Estimated by a model fitted to DFT

| formula | symmetry | system | functional | remark | location of ε(-1/-2) above the valence band edge [eV] |
|---|---|---|---|---|---|
| zinc-blende ZnS | F-43m | 1NN complex of the Na-on-Zn substitution with the Na-on-Zn substitution | ML-predicted HSE06 | shallow levels aren't counted | 0.46 |